According to ML-r2SCAN with HSE06 band edges, a vacant beryllium site (Va_Be) in Be2 Ca3 O12 Sr1 W2 in R3m (Δμ at the growth limit of lowest defect ΔHf) (remark: further charges may be stable) has a defect formation energy of the +2 charge state for EF at the valence band edge of 0.30 eV.